# Approximate values from a learned model for materials that may not exist (not calculations)

1. V-Rh-Ir compound V₃Rh₂Ir₃ in Immm, orthorhombic: ML-r²SCAN formation energy -0.5 eV per atom